Estimated by a model fitted to DFT

formula  functional  work of separation W_sep [J/m2]
VN(100) (Fm3̄m) with a HgIn(101̄4) (R3̄m) overlayer  ML-estimated r2SCAN+rVV10  0.97